{"formula": "Pb4ZrTi3O12", "sg": "I4mm", "case": "F on O's site", "xc": "ML-r²SCAN with HSE06 band edges", "remark": "further charges may be stable", "transition level ε(0/-1) measured from the VBM [eV]": 3.31}
{"formula": "cubic NdSe(100)/cubic LiBr(100) stack", "xc": "ML-r²SCAN+rVV10 with HSE06 band edges", "remark": "this method failed a lab check; 4f levels left out", "electron barrier height [eV]": 1.46}
{"formula": "P-3m1 HfS2(0001) on P63/mmc LiNbO2(0001)", "xc": "ML-r²SCAN+rVV10", "remark": "this method failed a lab check", "interfacial work of separation [J/m²]": 0.84}
{"formula": "NaCaMoF6 (sodium calcium molybdenum fluoride)", "sg": "P-31c", "xc": "ML-r²SCAN+U", "conduction-band effective mass [m_e]": 1.08}
{"formula": "Hf25W5N29 (hafnium tungsten nitride)", "sg": "P4/m", "xc": "ML-r²SCAN", "E_form [eV atom⁻¹]": -1.65}
{"formula": "a-Y0.7Zr0.3O1.65 on a MoS2 monolayer substrate", "xc": "ML-r²SCAN with hybrid band edges", "remark": "a learned potential made the glass; this method failed a lab check", "electron injection barrier [eV]": 3.25}
{"formula": "phenacite-type zinc germanate", "xc": "ML-r²SCAN", "directionally averaged lattice thermal conductivity κ_l at room temperature for a monoisotopic composition (Peierls–Boltzmann equation, r2SCAN) [W/(m·K)]": 5.1}
{"formula": "BaAs glass (atomic ratio Ba:As = 18:82)", "xc": "ML-r²SCAN+rVV10", "remark": "a learned potential made the glass", "mass density (ρ) [g/cm^3]": 4.97}
{"formula": "Ta2Ti2Si4W", "sg": "C222", "case": "(110) surface", "xc": "ML-r²SCAN", "workfunction [eV]": 4.58}
{"formula": "Ba2RaRu3O12 (barium radium ruthenium oxide)", "sg": "Pmc21", "xc": "ML-HSE06", "predicted band gap [eV]": 1.39}
{"formula": "BeZnGe2N4", "sg": "I-4", "xc": "ML-r²SCAN", "electronic dielectric constant": 5.35}
{"formula": "AgZn/In2AsP(001) interface", "xc": "ML-r²SCAN", "interfacial energy σ [J/m²]": 0.62}
{"formula": "KNbS5 (potassium niobium sulfide)", "sg": "C2/m", "xc": "ML-r²SCAN, averaged at 300 K, over all directions", "avg. m_h* [m_e]": 2.46}
{"formula": "In5CuP3", "sg": "P63/mcm", "case": "In migration by the vacancy mechanism, path: the easiest", "xc": "ML-r²SCAN+rVV10 on a learned potential's paths", "barrier height for migration [eV]": 0.45}
{"formula": "intermetallic RhNi4", "sg": "I4/m", "xc": "ML-r²SCAN", "bulk modulus B [GPa]": 222}
{"formula": "AgMg(110)/BeAl2O4(100) interface", "xc": "ML-r²SCAN+rVV10", "remark": "this method failed a lab check", "interfacial work of separation [J/m²]": 1.68}
{"formula": "K2DyPu3O12 (potassium dysprosium plutonium oxide)", "sg": "R-3m", "xc": "ML-r²SCAN", "hole effective mass m_p* [m_e]": 7.8}
{"formula": "PdH/AlN(0001) interface", "xc": "ML-r²SCAN", "interfacial energy σ [J/m²]": 0.79}
{"formula": "intermetallic Ca3Zn2Ga2", "sg": "Pbcm", "xc": "ML-r²SCAN", "bare plasma frequency ω_pl [eV]": 2.23}
{"formula": "SrGe/O-terminated diamond(111) interface", "xc": "ML-r²SCAN", "interfacial energy σ [J/m²]": -4.72}
{"formula": "amorphous Ge33Sn24Se43", "xc": "ML-r²SCAN with HSE06's shift", "remark": "a learned potential made the glass; this method failed a lab check", "predicted band gap energy by the Tauc method [eV]": 0.60}
{"formula": "CsIn5", "sg": "P6/mmm", "xc": "ML-r²SCAN", "bulk resistivity at room temperature [micro-ohm cm]": 44.1}
{"formula": "Ag13Zn2", "sg": "P-1", "xc": "ML-HSE06", "predicted band gap [eV]": 0.00}
{"formula": "MAX-phase Ti2AlN(0001)/orthorhombic Sr2PdO3(001) stack", "xc": "ML-r²SCAN+rVV10 with HSE06 band edges", "remark": "this method failed a lab check", "electron barrier height [eV]": 0.66}